Calculated results with some random noise added

compound & case & method & charge-neutral pair binding energy [eV] \\
\hline
polar orthorhombic HfO2 & Sc_Hf substitution beside substitutional F on the O sublattice & approximate HSE06 & 5.14 \\